Learned estimates of DFT results:

With ML-HSE, we obtain for Ni-site Fe in NiO2 (P-3m1, no. 164) (remark: further charges may be stable) a (+1/0) CTL above the VBM of 0.8 eV.

Calculations on TiSn2O6 (P42/mnm, no. 136) with ML-r²SCAN yield a direction-averaged phonon thermal conductivity of the isotopically pure crystal at 300 K from the Boltzmann transport equation with r2SCAN of 19 W m⁻¹ K⁻¹.

With ML-r²SCAN, we obtain for LiSmSn (P63mc) a shear modulus of 42 GPa.

With ML-r²SCAN, we obtain for a (001) slab of Ag2ZnGeTe3S (P-1, no. 2) a surface formation energy of 0.3 J/m².

Calculations on CoGaAl2O6 (Pc) with ML-r2SCAN+U and HSE06 yield an ε∞ of 4.1.

Calculations on MgBeZnO3 (Ama2) with ML-r2SCAN+rVV10 yield a compression modulus of 160 GPa.

Calculations on the (10-11) surface of V5Mo (P-3m1) with ML-r²SCAN yield a surface formation energy of 2.8 J/m².

With ML-r²SCAN, we obtain for Cs3Y(BO3)2 (P-3m1, no. 164) (temperature: 300) a direction-averaged phonon thermal conductivity of the isotopically pure crystal at 300 K from the Boltzmann transport equation with r2SCAN of 1.4 W m⁻¹ K⁻¹.

Calculations on CuP15 (P-1, no. 2) with ML-r2SCAN+rVV10 yield an effective mass of electrons of 0.9 mₑ.

Calculations on Fd-3m ZnGa2O4(110) on I-43d Bi4Si3O12(110) with ML-r2SCAN+rVV10 (remark: this method failed a lab check) yield a work of separation W_sep of 1.4 J/m².

Calculations on amorphous B58Si38Li4 oxide with ML-r2SCAN+rVV10 (remark: a learned potential made the glass) yield a volumetric mass density of 2.0 g/cm^3.

With ML-r²SCAN, we obtain for NaBiF4 (I41/a, no. 88) an εs of 19.

Calculations on strontium molybdate (001) covered by GST124 (0001), lattice match 2 with ML-r2SCAN+rVV10 (remark: this method failed a lab check) yield a work of separation W_sep of 0.3 J/m².

Calculations on Cs10Sc4Ti3As2P2 (P4/nbm, no. 125) with ML-r²SCAN yield an enthalpy of formation of -0.5 eV per atom.

Calculations on NiB8 (Imma, no. 74) with ML-r²SCAN yield a ħω_p of 2.3 eV.

With ML-r2SCAN+rVV10, we obtain for a nickel monoaluminide (110) coating on titanium disilicide (111) (C54 type) (remark: this method failed a lab check) a work of separation W_sep of 2.5 J/m².

Calculations on Ca2FeGaO5 (Ima2, no. 46) with ML-HSE yield an ε∞ of 3.9.

With ML-r²SCAN, we obtain for Li7TlFe (P4/nmm) an intraband plasma energy at the r2SCAN level of 4.0 eV.

Calculations on In0.0625Al0.5Ga0.4375As/Al0.4375Ga0.5625As0.375P0.625 on GaSb(110) with ML-HSE06 + spin-orbit coupling (remark: this method failed a lab check) yield a valence-band offset (first layer minus the second layer) of 0.1 eV.

Calculations on PrH3 (Pmmn) with ML-r²SCAN yield a compression modulus of 75 GPa.

With ML-r²SCAN, we obtain for a (0001) slab of CaZrIr3Os (R-3m, no. 166) a surface formation energy of 1.9 J/m².

Calculations on Bi7Sb3O18 (C2/m, no. 12) with ML-r²SCAN yield a hole mass of 4 mₑ.

With ML-r2SCAN+rVV10, we obtain for ordered GaSb0.125As0.875 (I222, no. 23) an effective mass of electrons of 0.06 mₑ.

Calculations on a cadmium selenide/Cd0.3125Mg0.6875Se heterostructure on ZnSe0.3125Te0.6875(110) with ML-HSE06 + spin-orbit coupling (remark: this method failed a lab check) yield a valence-band offset (first layer minus the second layer) of 0.6 eV.